Estimates, from a fitted model

For each compound: ML-estimated volume per atom [Å³]; ML-estimated melting temperature [kelvin]; ML-estimated Young modulus [gigapascals]
B₂AsClO₄ = 14.21, 680, 42
BiFe3(BO3)4 = 10.17, 1300, 150
BBrF₆ = 14.48, 280, 17
Ga₂V₃Gd₃H₆O₉ = 10.50, 1400, 150
Y₂B₅F₂₁ = 13.41, 530, 41
TiHoO₃ = 11.53, 2400, 200
CeFe₃Cr₄O₁₂ (R32) = 10.22, 1900, 240
MgO₁₁P₃.₉₆V₀.₀₄ = 12.87, 1000, 80